1L bismuth oxyiodide in contact with tantalum(110) was studied in ML-r²SCAN+rVV10, where its unrelaxed work of separation equals 0.82 J/m². BeGeAs2 (space group Pca21) was studied in ML-r²SCAN, where its static dielectric constant equals 12.1. Within ML-r²SCAN, the (001) face of barium platinum silicide (BaPt₃Si₂) (space group C2/m) is found to have a surface energy of 0.80 J/m2. LiRhO₂(0001) deposited on cubic strontium zirconate (110) was studied in ML-r²SCAN+rVV10 with HSE06 band edges, where its valence offset (film less substrate) equals 1.59 eV.